Formula	Symmetry	Functional	Remark	Result
Fe3 Ni1 Pt4	Pmma	ML-r2SCAN	-	electron-phonon resistivity at 300 K 8.5 μΩ·cm
AlGaN2(0001)/lutetium diboride interface	-	ML-r²SCAN with HSE06 band edges	this method failed a lab check	n-SBH 1.47 eV